Surrogate-model predictions

Compound  Method  Remark  Work per unit area to separate the interface into two free surfaces [J m⁻²]
Im-3m Li(110) on Cmc21 Zn2PN3(100)  ML-predicted r2SCAN+rVV10  this method failed a lab check: work of separation  1.61
TaMoN (001) deposited on BaAgP (10$\bar{1}$0)  ML-predicted r2SCAN+rVV10  this method failed a lab check: work of separation  0.77
β-W (110) deposited on SrCl$_2$ (110)  ML-predicted r2SCAN+rVV10  this method failed a lab check: work of separation  1.23
LuMg (100) deposited on CaGeN$_2$ (110)  ML-predicted r2SCAN+rVV10  this method failed a lab check: work of separation  3.3
Fe (100) deposited on LaOF (100)  ML-predicted r2SCAN+rVV10  this method failed a lab check: work of separation  0.75
Pnnm CrB4(001) on Fm-3m Li3Sb(111)  ML-predicted r2SCAN+rVV10  this method failed a lab check: work of separation  1.65
TiO$_2$ (112) (I4$_1$/amd) deposited on Bi$_2$GeO$_5$ (100)  ML-predicted r2SCAN+rVV10  -  1.34
ThO$_2$ (110) deposited on BAs (110)  ML-predicted r2SCAN+rVV10  -  0.6
BaPd (010) deposited on AuI (001)  ML-predicted r2SCAN+rVV10  this method failed a lab check: work of separation  1.26
P42/mnm V8N(100) on P4/nmm LaCuOS(001)  ML-predicted r2SCAN+rVV10  this method failed a lab check: work of separation  2.8
Pm-3m TmTl(111) on P63/mmc NbSe2(0001)  ML-predicted r2SCAN+rVV10  -  1.94
TiSi$_2$ (021) (Cmcm) deposited on TbHg (110)  ML-predicted r2SCAN+rVV10  -  2.41
TiW (100) [bcc (100)] deposited on P (010)  ML-predicted r2SCAN+rVV10  this method failed a lab check: work of separation  4.06
MnF2 (110) (P42/mnm)/K2PtCl6 (110) (Fm-3m)  ML-predicted r2SCAN+rVV10  -  0.35
Ti$_2$C (100) deposited on ScAs (100)  ML-predicted r2SCAN+rVV10  -  1.84
HoRh (110) deposited on SnSe (100) (Pnma)  ML-predicted r2SCAN+rVV10  this method failed a lab check: work of separation  1.61
TiAl$_3$ (001) deposited on NbAu$_2$ (10$\bar{1}$0)  ML-predicted r2SCAN+rVV10  -  4.29
Rb$_2$CaH$_4$ (001) deposited on BaS (100)  ML-predicted r2SCAN+rVV10  -  0.55
InF$_3$ (11$\bar{2}$0) deposited on Ge$_2$ON$_2$ (100)  ML-predicted r2SCAN+rVV10  -  2.39
ThRh$_3$ (100) deposited on InP (110)  ML-predicted r2SCAN+rVV10  this method failed a lab check: work of separation  3.97
MgTiO$_3$ (01$\bar{1}$2) deposited on Si$_2$N$_2$O (110)  ML-predicted r2SCAN+rVV10  -  3.11
I4/mmm TiAl3(001) on Pm-3m HoTl(111)  ML-predicted r2SCAN+rVV10  -  2.31
LaCu$_2$ (0001) deposited on Al (111)  ML-predicted r2SCAN+rVV10  -  2.63
GdNbO$_4$ (110) deposited on Cu$_2$HgSiS$_4$ (010)  ML-predicted r2SCAN+rVV10  -  0.58
Pm-3m Po(100) on Fm-3m CaF2(110)  ML-predicted r2SCAN+rVV10  this method failed a lab check: work of separation  0.25
Pm-3m LaMg(100) on R-3m Bi2Te3(0001)  ML-predicted r2SCAN+rVV10  this method failed a lab check: work of separation  2.18
Pd (110) deposited on monoclinic MoO$_2$ (100)  ML-predicted r2SCAN+rVV10  -  1.88
La$_2$O$_2$S (01$\bar{1}$1) deposited on CaBr$_2$ (110)  ML-predicted r2SCAN+rVV10  -  0.39
Pm-3n V3Sn(100) on P63/mmc Ti3Al(0001)  ML-predicted r2SCAN+rVV10  -  3.76
Nb$_2$GaC (0001) deposited on ZnGeP$_2$ (100)  ML-predicted r2SCAN+rVV10  this method failed a lab check: work of separation  3.59
Cmcm CrB(010) on Fm-3m TaC(100)  ML-predicted r2SCAN+rVV10  -  3.78
Fd-3m Gd2Ti2O7(100) on P4/nmm Ba2OTe(001)  ML-predicted r2SCAN+rVV10  -  0.67